Surrogate-model predictions for materials that may not exist.

Q: What does ML-HSE06 + spin-orbit coupling give for the interface of In0.25Al0.75As0.6875P0.3125 with AlAs grown on InP(001) (remark: this method failed a lab check)?
A: The conduction band discontinuity ΔE_c (positive if higher in AlAs) is -0.05 eV.

Q: What does ML-r2SCAN with HSE06 band edges give for PtGe2 on SiGe(110) (remark: this method failed a lab check)?
A: The Φ_Bn is 0.88 eV.

Task: estimate the ML-r2SCAN+U result for RaCrCoF9 in P21 (at 300 K).
Answer: lattice contribution to thermal conductivity in the isotopically pure limit 1.22 W/mK

Task: estimate the ML-r2SCAN with HSE06 band edges result for Nb substituting for Sn in Be2SnGeAs4 in I-4 (remark: further charges may be stable).
Answer: transition level ε(+/0) measured from the VBM 0.20 eV

Task: estimate the ML-r2SCAN+rVV10 result for a tetragonal BiOF (001)/orthorhombic Sr2Si (001) junction (remark: this method failed a lab check).
Answer: ideal work of separation 1.05 J/m2

Task: estimate the ML-r²SCAN result for Tm(OH)2Cl in P21/m (remark: without LO-TO splitting).
Answer: ω_max(Γ) 3746 1/cm

Task: estimate the ML-r²SCAN result for LaPdZr2Al4 in P4/mmm.
Answer: formation energy -0.55 eV per atom

Task: estimate the ML-r2SCAN+rVV10 result for the (001) surface of InAlN2 in Pm.
Answer: ionization potential 5.28 eV

Task: estimate the ML-r²SCAN result for the (110) surface of AlNi3 in Pm-3m.
Answer: work function Φ 4.37 eV

Q: What does ML-r²SCAN give for SrZnOS in Cmc21?
A: The hole effective mass is 1.09 m₀.

Q: What does ML-GGA-PBEsol give for Mo6AgC in R-3m?
A: The room-temperature resistivity is 36.2 uOhm cm.

Task: estimate the ML-GW (G0W0@r2SCAN) result for Sr3Ga3SbSi2O14 in P321.
Answer: predicted energy band gap 6.49 eV

Q: What does ML-r2SCAN+rVV10 with HSE06 band edges give for P63/mmc Co(0001) on P4/nmm LaOF(001) (remark: this method failed a lab check)?
A: The Φ_Bn is 3.14 eV.

Task: estimate the ML-r²SCAN result for the (101) surface of In5S7 in C2/m.
Answer: surface energy 0.23 J/m2

Task: estimate the ML-r2SCAN+rVV10 result for SiO2-Ta2O5 glass (molar ratio 75:25) (remark: a learned potential made the glass).
Answer: ΔE_form -2.98 eV per atom

Q: What does ML-r²SCAN give for Se67As18Sb15 glass (remark: a learned potential made the glass)?
A: The ε(0) is 16.1.